The numbers that follow are not calculations or measurements: all are machine-learned estimates of what the specified method would give. Some random noise has been added.

For a Mg–Pt defect pair (Mg_Si–Pt_i) in Si (elemental silicon), the binding energy Eb for neutral defects (positive means attraction) expected from surrogate DFT-HSE06 is about 3.1 eV.
The short answer is that the surrogate DFT-r2SCAN interfacial dopant segregation energy for an interface between Mo$_3$Ga and Si (110) containing an interstitial Au atom (remark: an idealized interface) is -2.0 eV.
For the Re (0001)/ZrO$_2$ (-111) (baddeleyite type) junction incorporating 4.5e14 C atoms per square centimetre (remark: this method failed a lab check: a work of adhesion's change between two substrates), surrogate r²SCAN+rVV10 gives the work of separation (relaxed, with the impurity staying on whichever surface gives the lower energy) as about 1.1 J m⁻².
Note that the surrogate DFT-r2SCAN relaxed adhesion energy (work per area to split the interface, minimized over which surface keeps the impurity) for W (110)/TaN-terminated ε-Fe2N-structured Ta$_2$N (10-11) with 1.1e15 C atoms per square centimetre between film and substrate (remark: not checked against measurements) is about 3.3 J m⁻².
Using surrogate DFT-HSE06, we find that the interstitial trapping energy (energy before capture minus energy after, neutral charge states throughout) for diamond-cubic Ge (Fd-3m) containing a single Co interstitial attached to the vacancy-dopant cluster Al3V is about 2.27 eV.
